Estimates, from a fitted model

Similarly, the ML-estimated longitudinal velocity of HSeICl4 is 2.2 km/s. Similarly, the ML-estimated longitudinal velocity of V2NiCo is 6.3 km/s.